rhombohedral PtS$_{2}$ (R-3m), neutral Pt-site vacancy, at the Pt-rich extreme / ML-r2SCAN+rVV10 / defect formation energy 4.0 eV
rhombohedral Ge$_{4}$OSe$_{3}$ (R3m), neutral Ge-site vacancy, at the Ge-rich extreme / ML-r2SCAN+rVV10 / defect formation energy 0.0 eV
triclinic Ti$_{2}$Co$_{2}$SnSe (P-1), neutral Se-site vacancy, at the Se-rich extreme / ML-r2SCAN+rVV10 / defect formation energy 4.5 eV
tetragonal Nb$_{4}$CoSi (P4/mcc), neutral Nb-site vacancy, at the Nb-rich extreme / ML-r2SCAN / defect formation energy 3.2 eV
Pd5PtP (P4/mmm), neutral Pt vacancy, Pt-rich / ML-r2SCAN / defect formation energy 1.1 eV
orthorhombic OMo$_{5}$N$_{3}$ (Pmn2$_{1}$), neutral N-site vacancy, at the N-rich extreme / ML-r2SCAN / defect formation energy 1.5 eV
TaRuB (Ima2), neutral Ta vacancy, Ta-rich / ML-r2SCAN / defect formation energy 3.0 eV
C3H5LiO4 (P21/c), neutral C vacancy, C-rich / ML-r2SCAN / defect formation energy 1.4 eV